ML-r²SCAN with hybrid band edges gives amorphous TaNdO4 on GaN (remark: a learned potential made the glass; this method failed a lab check; 4f levels left out) a CBO (TaNdO4 relative to GaN) of 1.7 eV.
ML-r²SCAN with hybrid band edges gives a-Be0.9B0.1O0.64N0.27 on a GaN substrate (remark: a learned potential made the glass; this method failed a lab check) a CBO (Be0.9B0.1O0.64N0.27 relative to GaN) of 2.9 eV.
ML-r²SCAN with hybrid band edges predicts that a-Ta0.6Si0.4O2.3 on an In2AsP substrate (remark: a learned potential made the glass; this method failed a lab check) has a CBO (Ta0.6Si0.4O2.3 relative to In2AsP) of 2.6 eV.
ML-r²SCAN with hybrid band edges gives a-La0.5Sm0.5O1.09N0.27 on a 4H-SiC substrate (remark: a learned potential made the glass; this method failed a lab check; 4f levels left out) a CBO (La0.5Sm0.5O1.09N0.27 relative to 4H-SiC) of -0.3 eV.
ML-r²SCAN with hybrid band edges gives a-Al0.9Nd0.1O1.09N0.27 on a GaN substrate (remark: a learned potential made the glass; this method failed a lab check; 4f levels left out) a CBO (Al0.9Nd0.1O1.09N0.27 relative to GaN) of 2.1 eV.
ML-r²SCAN with hybrid band edges gives a-Al0.9Nb0.1O1.6 on a Si substrate (remark: a learned potential made the glass; this method failed a lab check) a CBO (Al0.9Nb0.1O1.6 relative to Si) of 1.2 eV.
ML-r²SCAN with hybrid band edges predicts that a-Ho2O3 on a GaN substrate (remark: a learned potential made the glass; this method failed a lab check; 4f levels left out) has a CBO (Ho2O3 relative to GaN) of 1.2 eV.
ML-r²SCAN with hybrid band edges predicts that a-Sr0.7Si0.3O1.3 on a 4H-SiC substrate (remark: a learned potential made the glass; this method failed a lab check) has a CBO (Sr0.7Si0.3O1.3 relative to 4H-SiC) of 0.6 eV.
ML-r²SCAN with hybrid band edges predicts that a-La0.6Si0.4O1.24N0.31 on a ML WSe2 substrate (remark: a learned potential made the glass; this method failed a lab check) has a CBO (La0.6Si0.4O1.24N0.31 relative to WSe2) of 2.6 eV.
ML-r²SCAN with hybrid band edges predicts that a-Cr0.9P0.1O1.6 on a GaN substrate (remark: a learned potential made the glass; this method failed a lab check) has a CBO (Cr0.9P0.1O1.6 relative to GaN) of 1.5 eV.
ML-r²SCAN with hybrid band edges predicts that a-Ge0.8Nb0.2O2.1 on a GaN substrate (remark: a learned potential made the glass; this method failed a lab check) has a CBO (Ge0.8Nb0.2O2.1 relative to GaN) of 1.2 eV.
ML-r²SCAN with hybrid band edges gives a-Ca0.8Ga0.2O1.11N0.12 on a GaN substrate (remark: a learned potential made the glass; this method failed a lab check) a CBO (Ca0.8Ga0.2O1.11N0.12 relative to GaN) of 0.9 eV.
ML-r²SCAN with hybrid band edges predicts that a-P2O5 on a SiGe substrate (remark: a learned potential made the glass; this method failed a lab check) has a CBO (P2O5 relative to SiGe) of 4.0 eV.
ML-r²SCAN with hybrid band edges gives amorphous Hf0.9Si0.1O2 on 4H-SiC (remark: a learned potential made the glass; this method failed a lab check) a CBO (Hf0.9Si0.1O2 relative to 4H-SiC) of 1.1 eV.
ML-r²SCAN with hybrid band edges gives a-Zn0.6Al0.4O0.73N0.31 on a Si substrate (remark: a learned potential made the glass; this method failed a lab check) a CBO (Zn0.6Al0.4O0.73N0.31 relative to Si) of -0.1 eV.
ML-r²SCAN with hybrid band edges predicts that a-Ho0.6Nd0.4O1.5 on a 4H-SiC substrate (remark: a learned potential made the glass; this method failed a lab check; 4f levels left out) has a CBO (Ho0.6Nd0.4O1.5 relative to 4H-SiC) of -0.2 eV.
ML-r²SCAN with hybrid band edges gives a-Ta0.9Hf0.1O2.45 on a ML WSe2 substrate (remark: a learned potential made the glass; this method failed a lab check) a CBO (Ta0.9Hf0.1O2.45 relative to WSe2) of 0.3 eV.
ML-r²SCAN with hybrid band edges predicts that a-Al0.6Zr0.4O1.7 on a Ga2AsP substrate (remark: a learned potential made the glass; this method failed a lab check) has a CBO (Al0.6Zr0.4O1.7 relative to Ga2AsP) of 1.7 eV.
ML-r²SCAN with hybrid band edges predicts that a-Nb0.9Nd0.1O2.4 on an InGaAs2 substrate (remark: a learned potential made the glass; this method failed a lab check; 4f levels left out) has a CBO (Nb0.9Nd0.1O2.4 relative to InGaAs2) of 1.6 eV.
ML-r²SCAN with hybrid band edges predicts that a-Al0.6Ti0.4O1.24N0.31 on a SiGe substrate (remark: a learned potential made the glass; this method failed a lab check) has a CBO (Al0.6Ti0.4O1.24N0.31 relative to SiGe) of 0.8 eV.
ML-r²SCAN with hybrid band edges predicts that a-Zn0.9Ta0.1O1.15 on a Si substrate (remark: a learned potential made the glass; this method failed a lab check) has a CBO (Zn0.9Ta0.1O1.15 relative to Si) of -0.6 eV.
ML-r²SCAN with hybrid band edges predicts that a-BeO0.61N0.26 on an InSb substrate (remark: a learned potential made the glass; this method failed a lab check) has a CBO (Be1O0.61N0.26 relative to InSb) of 4.2 eV.
ML-r²SCAN with hybrid band edges gives amorphous BPO4 on Si (remark: a learned potential made the glass; this method failed a lab check) a CBO (BPO4 relative to Si) of 3.9 eV.
ML-r²SCAN with hybrid band edges gives amorphous Y0.5La0.5O1.29N0.14 on GaN (remark: a learned potential made the glass; this method failed a lab check) a CBO (Y0.5La0.5O1.29N0.14 relative to GaN) of 1.3 eV.
ML-r²SCAN with hybrid band edges gives a-Si0.8Hf0.2O2 on a Ge7Sn substrate (remark: a learned potential made the glass; this method failed a lab check) a CBO (Si0.8Hf0.2O2 relative to Ge7Sn) of 4.4 eV.
ML-r²SCAN with hybrid band edges gives a-Hf0.9N0.1O2.05 on a Ge substrate (remark: a learned potential made the glass; this method failed a lab check) a CBO (Hf0.9N0.1O2.05 relative to Ge) of 2.5 eV.
ML-r²SCAN with hybrid band edges gives a-Si0.8Mg0.2O1.8 on a SiGe substrate (remark: a learned potential made the glass; this method failed a lab check) a CBO (Si0.8Mg0.2O1.8 relative to SiGe) of 3.3 eV.
ML-r²SCAN with hybrid band edges gives a-La0.9Ga0.1O1.5 on a SiGe substrate (remark: a learned potential made the glass; this method failed a lab check) a CBO (La0.9Ga0.1O1.5 relative to SiGe) of 2.2 eV.
ML-r²SCAN with hybrid band edges predicts that a-Sn2Nd2O7 on a 4H-SiC substrate (remark: a learned potential made the glass; this method failed a lab check; 4f levels left out) has a CBO (Sn2Nd2O7 relative to 4H-SiC) of -1.0 eV.
ML-r²SCAN with hybrid band edges gives amorphous Si0.9B0.1O1.19N0.51 on GaN (remark: a learned potential made the glass; this method failed a lab check) a CBO (Si0.9B0.1O1.19N0.51 relative to GaN) of 3.6 eV.
ML-r²SCAN with hybrid band edges gives amorphous Sc0.8Zr0.2O1.6 on InGaAs2 (remark: a learned potential made the glass; this method failed a lab check) a CBO (Sc0.8Zr0.2O1.6 relative to InGaAs2) of 2.7 eV.
ML-r²SCAN with hybrid band edges gives a-BO0.6N0.6 on a GaN substrate (remark: a learned potential made the glass; this method failed a lab check) a CBO (B1O0.6N0.6 relative to GaN) of 3.9 eV.